Surrogate-model predictions

{"formula": "rutile GeO2", "sg": "P42/mnm", "case": "single Li atom replacing Ge next to an interstitial H atom", "xc": "surrogate HSE06", "remark": "shallow levels aren't counted", "transition level above valence band (-1/-2) [eV]": 1.43}
{"formula": "bixbyite In2O3", "case": "interstitial Br atom carrying total charge +3", "xc": "ML-r2SCAN", "kinetic barrier to long-range diffusion [eV]": 1.46}
{"formula": "zinc-blende ZnS", "case": "vacancy of Zn next to interstitial N", "xc": "ML-estimated HSE06", "binding energy for v_Zn(-2) + N_i(0) → v_Zn–N_i(-2) [eV]": 0.77}
{"formula": "monoclinic HfO2", "case": "extra F atom between lattice sites next to As occupying one O site", "xc": "ML-predicted HSE06", "remark": "shallow levels aren't counted", "position of the +4/+2 level above the VBM [eV]": 1.89}